Approximate values from a learned model for possibly hypothetical materials (not calculations).

When Zr3Fe on amorphous HfO2 with 4.5 O/nm² between them is calculated with ML-r2SCAN (remark: a learned potential made the glass), the unrelaxed work of separation is 3.5 J/m². We ran ML-r2SCAN on a dilute Rh dopant in Re [P6₃/mmc] and found that its heat of solution from its element is -0.5 eV. We ran ML-HSE06 on the (010) face of Zn₄AlRuO₈ [Cmmm] (from the bulk band edges) and found that its ionization potential is 7.1 eV. We ran ML-r2SCAN on RhAuF6 [P-1] and found that its mean electron mass is 3 electron masses. When interstitial bromine in MgW₂O₇ [P2₁/c] is calculated with an ML model of the study of a defect (r2SCAN, against HSE06's band edges) (remark: further charges may be stable), the defect's formation energy in mid-gap, under the growth that favours it is 2.6 eV. We ran ML-r2SCAN on P2O [P42/mnm] and found that its shear modulus is 28 GPa. When Ni5RuAl6 [Cmc21] is calculated with ML-r2SCAN, the bulk modulus is 181 GPa. We ran ML-r2SCAN on ZnGaPO [P2] (for T = 300 K) and found that its isotopically pure lattice thermal conductivity is 13 W/(m K). When single-layer SnO/Re(101̄0) is calculated with ML-r2SCAN+rVV10, the unrelaxed work of separation is 1.9 J/m². We ran ML-r2SCAN on ordered Hf₀.₈Ti₀.₂Ru [P4/mmm] and found that its energy of formation is -0.8 eV per atom. When YHf3TaN5 [P-1] is calculated with ML-r2SCAN, the energy of formation is -1.8 eV per atom. We ran ML-r2SCAN on the (10-11) surface of LiCaP [P63/mmc] (from the bulk band edges) and found that its ionization potential is 2.7 eV.